Surrogate-model predictions

## molybdenite (MoS2) (P63/mmc), sodium–silicon complex (Na_Mo–Si_Mo)
surrogate HSE06 results
remark: shallow levels aren't counted
trap level Et − Ev (−/0): 0.03 eV

## monoclinic ZrO2 (P21/c), Al on Zr's site next to In on Zr's site
estimated HSE06 results
remark: shallow levels aren't counted
trap level Et − Ev (0/+): 0.47 eV

## tetragonal rutile SnO2, silicon–oxygen complex (Si_Sn–O_i)
ML-estimated HSE06 results
remark: shallow levels aren't counted
trap level Et − Ev (0/+): 1.08 eV

## anatase TiO2 (I41/amd), Li on Ti's site next to Mg on Ti's site
ML-predicted HSE06 results
remark: shallow levels aren't counted
trap level Et − Ev (5−/3−): 1.85 eV

## hexagonal La2O3 (P-3m1), boron–fluorine complex (B_La–F_O)
ML-estimated HSE06 results
remark: shallow levels aren't counted
trap level Et − Ev (3−/−): 4.93 eV

## h-BN (P63/mmc), calcium–silicon complex (Ca_B–Si_B)
surrogate HSE06 results
remark: shallow levels aren't counted
trap level Et − Ev (+/2+): 0.44 eV

## θ-Al2O3 (C2/m), magnesium–yttrium complex (Mg_Al–Y_Al)
estimated HSE06 results
remark: shallow levels aren't counted
trap level Et − Ev (0/+): 0.24 eV

## zircon (ZrSiO4), tungsten–zinc complex (W_Zr–Zn_Zr)
ML-predicted HSE06 results
remark: shallow levels aren't counted
trap level Et − Ev (−/0): 3.67 eV

## wurtzite AlN, zirconium–manganese complex (Zr_Al–Mn_i)
ML-estimated HSE06 results
remark: shallow levels aren't counted
trap level Et − Ev (3+/4+): 0.18 eV

## zircon-type HfSiO4, aluminum–manganese complex (Al_Hf–Mn_Si)
ML-estimated HSE06 results
remark: shallow levels aren't counted
trap level Et − Ev (3−/2−): 4.58 eV

## sphalerite-type CdTe, carbon–fluorine complex (C_Cd–F_Te)
ML-HSE06 results
remark: shallow levels aren't counted
trap level Et − Ev (+/3+): 0.48 eV

## zincblende BAs, tellurium–titanium complex (Te_As–Ti_B)
ML-predicted HSE06 results
remark: shallow levels aren't counted
trap level Et − Ev (+/2+): 0.34 eV

## ZnGaInO4 (P2/m), barium–yttrium complex (Ba_Ga–Y_Zn), ordered alloy structure
surrogate HSE06 results
remark: shallow levels aren't counted
trap level Et − Ev (0/+): 0.86 eV

## cubic CeO2, copper–sodium complex (Cu_i–Na_i)
ML-estimated HSE06 results
remark: shallow levels aren't counted
trap level Et − Ev (0/2+): 3.19 eV

## monoclinic HfO2 (P21/c), Lu on Hf's site next to P on O's site
ML-HSE06 results
remark: shallow levels aren't counted
trap level Et − Ev (0/+): 2.66 eV

## cubic Sc2O3, selenium–nitrogen complex (Se_O–N_i)
estimated HSE06 results
remark: shallow levels aren't counted
trap level Et − Ev (4+/5+): 0.33 eV